All results below come from a machine-learned surrogate that estimates what the named method would give; none is a calculation or measurement. Some random noise has been added.

For reference, the ML-r2SCAN work of separation for an interface holding 5.3e14 F atoms per square centimetre between V(110) and Mn5Si3-type Ti5Si3(10-10) (remark: not checked against measurements) is 2.4 J/m2.
ML-r2SCAN predicts the relaxed separation work for the Pb(111)/ZrO2(-111) (baddeleyite structure) interface after the addition of 1/4 ML of N (remark: not checked against measurements) to be 0.4 J/m².
Property: film-substrate work of separation (including relaxation, with the impurity remaining on the surface where it is more stable); system: B-ended AlB2(0001) (aluminium diboride structure) coated with Cd(0001), with an amount of Zr equivalent to 3/4 ML at the boundary (remark: not checked against measurements); ML-r2SCAN value: 2.3 J/m2.
According to ML-r2SCAN, the relaxed separation work for Bi(0001) on Ta-ended 211 MAX-type Ta2AlC(0001) with 0.86 ML of N trapped beneath the film (remark: not checked against measurements) equals 0.83 J/m2.
The entry for Ru(0001)/rhombohedral perovskite-type LaAlO3(10-10) with 14.3 atoms/nm² of S between film and substrate (remark: not checked against measurements) records the ML-r2SCAN work of adhesion (energy per area to part the interface into relaxed surfaces, leaving the impurity where the energy is lower) as 0.1 J/m².
Note that the ML-r2SCAN relaxed adhesion energy (work per area to split the interface, minimized over which surface keeps the impurity) for Fe(110) deposited over O impurities at 1.1e15 cm⁻² on rock salt-type TiN(001) (remark: not checked against measurements) is 1.8 J/m2.
Evaluating the work of adhesion (energy per area to part the interface into relaxed surfaces, leaving the impurity where the energy is lower) for ZrO2(101) (tetragonal zirconia structure) covered first with F at a coverage of 0.40 ML and then with Cu3Au(111) (remark: this method failed a lab check: a work of adhesion's change between two substrates) with ML-r2SCAN+rVV10 gives 1.4 J/m².
As for the Cd(0001)/Al-ended AlB2(0001) (aluminium diboride structure) junction incorporating 1.1e15 F atoms per square centimetre (remark: not checked against measurements), the relaxed interfacial work of separation with ML-r2SCAN comes out at about 0.2 J/m2.
Method: ML-r2SCAN+rVV10; property: work of separation; structure: the In(101)/YF3(111) (β-YF3 structure) interface after the addition of 7.6 atoms of O per square nanometre (remark: this method failed a lab check: a work of adhesion's change between two substrates); value: about 1.32 J/m².
Entry for Al(111) on C49-type HfSi2(111) with a sheet density of 4.4e14 O atoms per cm² between them (remark: not checked against measurements): ML-r2SCAN relaxed film-substrate work of separation = about 1.2 J/m2.
The short answer is that the ML-r2SCAN work of separation after relaxation for the CuAu(101)/Ni2Si(210) (Co2Si structure) interface with an amount of O equivalent to 0.39 ML (remark: not checked against measurements) is 1.05 J/m2.
In the case of the Sn(100)/fluorite-type CoSi2(111) stack with 8.2 atoms of F per square nanometre between the layers (remark: not checked against measurements), the relaxed work of separation (impurity left on the energetically preferred surface) from ML-r2SCAN is 0.2 J/m².
The ML-r2SCAN prediction for the work of separation (relaxed separated slabs minus the joined interface, per unit area, with the impurity on its preferred side) of an interface holding 1.0e15 atoms/cm² of F between RuAl(110) and ζ-Fe2N-type Mo2C(111) (remark: not checked against measurements) is 1.1 J/m2.
